Task: estimate the ML-r2SCAN+rVV10 result for 1L-SnSe contacted by Au(111).
Answer: unrelaxed W_sep 0.89 J m⁻²

Task: estimate the ML-r2SCAN+rVV10 result for Fm-3m BaF2(110) on Cmcm SnSe(010) (remark: this method failed a lab check).
Answer: interface separation energy 0.32 J m⁻²

Q: What does ML-DFT (r2SCAN) give for VN on an InGaP₂(001) substrate?
A: The interface energy is 0.78 J m⁻².

Q: What does ML-r2SCAN with HSE06 band edges give for interstitial O in Zr9SnO20 (space group C2/m) (remark: further charges may be stable)?
A: The transition level ε(0/1-) measured from the VBM is 1.91 eV.

Q: What does ML-r2SCAN with HSE06 band edges give for Pd2B on Si(001), with segregated S (remark: this method failed a lab check)?
A: The Schottky barrier height for electrons is 0.44 eV.

Task: estimate the ML-r2SCAN+rVV10 with HSE06 band edges result for P-3m1 HfSe2(0001) on P-43m Cu3TaTe4(110).
Answer: VBO (film relative to the substrate) -0.67 eV

Q: What does ML-DFT (r2SCAN) give for the (211) face of orthorhombic CaIn₂ (space group Imma)?
A: The work function φ is 3.68 eV.

Task: estimate the ML-DFT (r2SCAN) result for orthorhombic K₂O₉Rb₃Rh₃ (space group Pmmn).
Answer: enthalpy of formation -1.25 eV atom⁻¹